Neural-network predictions for real and hypothetical materials:

We ran ML-r2SCAN+rVV10 on LaSbS2Br2 in P21/c and found that its predicted band gap Eg is 2.43 eV.

We ran ML-r2SCAN on O6 Pb1 Ra1 Ti1 Zr1 in P4mm, #99 and found that its predicted band gap Eg is 2.69 eV.

When the magnesium aluminum oxide Mg2Al2O5 in Amm2, #38 is calculated with ML-r2SCAN, the predicted band gap Eg is 4.39 eV.

When Nb5Ga2Ge in I4/mcm is calculated with ML-r2SCAN, the predicted band gap Eg is 0.00 eV.

When the zirconium scandium silicide ZrScSi2 in P21/m, #11 is calculated with ML-r2SCAN, the predicted band gap Eg is 0.00 eV.

We ran ML-r2SCAN on the lutetium vanadium nitride LuV2N2 in R-3m, #166 and found that its predicted band gap Eg is 0.00 eV.

We ran ML-r2SCAN on Ga2 O13 Si2 Ti3 in P31m, #157 and found that its predicted band gap Eg is 3.10 eV.

When copper(II) tantalate in Pbcn, #60 is calculated with ML-r2SCAN, the predicted band gap Eg is 1.32 eV.

When the yttrium zirconium vanadium oxide YZr2VO8 in I-4, #82 is calculated with ML-r2SCAN, the predicted band gap Eg is 2.83 eV.

When the scandium manganese ruthenium nitride ScMn4RuN6 in I4/m, #87 is calculated with ML-PBEsol, the predicted band gap Eg is 0.00 eV.

When the hafnium platinum germanide Hf4PtGe in P4/mcc, #124 is calculated with ML-r2SCAN, the predicted band gap Eg is 0.00 eV.

When Au1 Cu3 Mg5 Sc15 Zn16 in P4/mmm, #123 is calculated with ML-r2SCAN, the predicted band gap Eg is 0.00 eV.